{"formula": "orthorhombic Ag₃VF₈", "sg": "C222", "xc": "ML-r2SCAN meta-GGA", "hole mass [m_e]": 2.5}
{"formula": "monoclinic CsYH₅As₃O₁₂", "sg": "Cc", "xc": "ML-r2SCAN meta-GGA", "hole mass [m_e]": 16}
{"formula": "rhombohedral KTlB₂Cl₈", "sg": "R-3", "xc": "ML-r2SCAN+rVV10", "hole mass [m_e]": 6}
{"formula": "orthorhombic LiSrNd₃MnO₈", "sg": "Amm2", "xc": "ML-r2SCAN+U", "hole mass [m_e]": 4}
{"formula": "triclinic LuBi₈In₇O₂₄", "sg": "P1", "xc": "ML-r2SCAN meta-GGA", "hole mass [m_e]": 4}
{"formula": "HgMn3P2Cl2", "sg": "Pmma", "xc": "ML-r2SCAN+rVV10, averaged at 300 K", "mean hole mass [mₑ]": 1.1}
{"formula": "rhombohedral KAl₃Cr₂O₈(OH)₆", "sg": "R-3m", "xc": "ML-r2SCAN meta-GGA", "hole mass [m_e]": 2.5}
{"formula": "rhombohedral BeMnS₂", "sg": "R3m", "xc": "ML-r2SCAN meta-GGA", "hole mass [m_e]": 1.3}
{"formula": "MgZrIrIn", "sg": "F-43m", "xc": "ML-r2SCAN meta-GGA", "hole mass [m_e]": 0.7}
{"formula": "triclinic C₁₅H₁₆N₂O₄", "sg": "P-1", "xc": "ML-r2SCAN+rVV10", "hole mass [m_e]": 10}
{"formula": "trigonal Mg₂CoBr₆", "sg": "P-31m", "xc": "ML-r2SCAN+U+rVV10", "hole mass [m_e]": 2.6}
{"formula": "tetragonal C₁₀H₈N₂Ge", "sg": "P-4", "xc": "ML-r2SCAN+rVV10", "hole mass [m_e]": 7}